ML estimates for real and hypothetical materials (not simulated directly).

compound & symmetry & theory & remark & result \\
\hline
Hf$_4$SrNaP$_6$O$_{27}$ & Pc & ML-r²SCAN & - & optical dielectric constant 3.6 \\
InP/ZnMgSe (Zn fraction 0.0625) on a (001) InP substrate & - & ML-HSE06 with spin–orbit coupling & this method failed a lab check & E$_c$(Zn$_{0.0625}$Mg$_{0.9375}$Se) - E$_c$(InP) 0.7 eV \\